Machine-learning estimates for possibly hypothetical materials (not first-principles results)

Q: What does ML-r²SCAN give for a RhPb2/AlGaSb2(001) Schottky junction?
A: The interfacial energy is 0.39 J/m^2.

Task: estimate the ML-r²SCAN result for a PdIn/AlSb(110) Schottky junction.
Answer: interfacial energy 0.46 J/m^2

Q: What does ML-r²SCAN give for a ZrGe2/GaSb(110) Schottky junction?
A: The interfacial energy is 0.73 J/m^2.

Q: What does ML-r²SCAN give for an YB12/CdTe(001) Schottky junction?
A: The interfacial energy is 1.64 J/m^2.